Estimates for ideal, clean interfaces

According to ML-estimated r²SCAN+rVV10, monoclinic aluminum niobate (001) on top of trigonal MgO<sub>2</sub>H<sub>2</sub>(0001) has a work of separation per unit area of 0.5 J/m².